Rough figures, taken from calculations and perturbed at random

At the approximate DFT-HSE06 level, a defect pair of carbon replacing gallium and a nitrogen vacancy in GaN (remark: C_Ga–v_N can rearrange into a lower defect) shows a transition level above valence band (+1/0) of 3.12 eV.
At the approximate DFT-HSE06 level, a defect pair of barium replacing hafnium and tungsten replacing hafnium in m-HfO2 shows a transition level above valence band (+1/0) of 0.8 eV.
At the approximate DFT-HSE06 level, a defect pair of carbon replacing oxygen and tungsten replacing hafnium in HfZrO4 (Pc) (ordered alloy structure) shows a transition level above valence band (-1/-2) of 4.98 eV.
According to approximate DFT-HSE06, a defect pair of magnesium replacing aluminum and silicon replacing aluminum in alpha-Al2O3 (R-3c) (remark: some electrons of Mg_Al–Si_Al(-4) may be the host's own) has a transition level above valence band (-2/-4) of 8.21 eV.
At the approximate DFT-HSE06 level, La on Ca's site next to interstitial H in CaF2 (Fm-3m) (remark: the host may rearrange around La_Ca–H_i(-1)) shows a transition level above valence band (0/-1) of 9.07 eV.
According to approximate DFT-HSE06, a defect pair of aluminum replacing magnesium and titanium replacing magnesium in MgO has a transition level above valence band (+1/0) of 6.36 eV.
At the approximate DFT-HSE06 level, a defect pair of nitrogen replacing oxygen and zinc replacing indium in cubic In2O3 shows a transition level above valence band (+3/+2) of 1.11 eV.
According to approximate DFT-HSE06, a defect pair of germanium replacing silicon and a silicon antisite on the nitrogen site in beta-Si3N4 (P6_3/m) (remark: some electrons of Ge_Si–Si_N(-3) may be the host's own; Ge_Si–Si_N can rearrange into a lower defect) has a transition level above valence band (-1/-3) of 5.04 eV.
At the approximate DFT-HSE06 level, a vacancy of Si next to interstitial F in 4H-SiC (P63mc) (remark: v_Si–F_i(+1) can rearrange into a lower defect; v_Si–F_i can rearrange into a lower defect) shows a transition level above valence band (+1/0) of 0.11 eV.
At the approximate DFT-HSE06 level, a defect pair of carbon replacing silicon and nitrogen replacing oxygen in alpha-quartz SiO2 (remark: C_Si–N_O(+2) has rearranged away from the named sites; the host may rearrange around C_Si–N_O(+1)) shows a transition level above valence band (+2/+1) of 0.73 eV.
According to approximate DFT-HSE06, a defect pair of germanium replacing gallium and nitrogen replacing oxygen in β-Ga2O3 (C2/m) (remark: the host may rearrange around Ge_Ga–N_O(+3)) has a transition level above valence band (+3/+2) of 0.64 eV.
According to approximate DFT-HSE06, Sn on In's site next to a vacancy of In in CuAu-I ordered InGaAs2 (P-4m2) (an ordered alloy) (remark: Sn_In–v_In can rearrange into a lower defect) has a transition level above valence band (0/-1) of 0.51 eV.
According to approximate DFT-HSE06, Zr on Sc's site next to Zr on Sc's site in cubic Sc2O3 (Ia-3) has a transition level above valence band (+2/0) of 4.94 eV.
According to approximate DFT-HSE06, a defect pair of hafnium replacing indium and an indium vacancy in InGaZnO4 (P2/m) (ordered alloy structure) (remark: the host may rearrange around Hf_In–v_In(+1); Hf_In–v_In can rearrange into a lower defect) has a transition level above valence band (+1/-1) of 1.25 eV.
According to approximate DFT-HSE06, a defect pair of niobium replacing zirconium and an oxygen vacancy in monoclinic ZrO2 has a transition level above valence band (-2/-3) of 5.29 eV.
According to approximate DFT-HSE06, a defect pair of hafnium replacing aluminum and lithium replacing aluminum in AlN (remark: at or just beyond a band edge in HSE06) has a transition level above valence band (-1/-2) of 5.68 eV.